ML-r2SCAN+U gives CuF₇Mo in P6₃/mcm a mh* (DOS) of 12.4 mₑ.